Surrogate-model predictions for real and hypothetical materials (not calculations).

ML-DFT-HSE06 run on YSc2In3Se6 in C2/m, Cu on Sc's site (remark: further charges may be stable) finished: acceptor level (0/-1) above Ev = 0.00 eV